Surrogate-model predictions

- diamond cubic Si (Fd$\bar{3}$m, No. 227), defect pair of a substitutional Ag atom and a vanadium interstitial: surrogate HSE06 (remark: shallow levels aren't counted) transition level above valence band (0/-1) 0.92 eV
- m-HfO$_2$, Sc$_\text{Hf}$–N$_\text{i}$ complex: ML-estimated HSE06 (remark: shallow levels aren't counted) transition level above valence band (-2/-4) 3.94 eV